Compound; Functional; Remark; Zero-frequency dielectric constant
a-Al2O3–BaO (90.5 mol% Al2O3, 9.5 mol% BaO); ML-DFT-r2SCAN; a learned potential made the glass; 8.8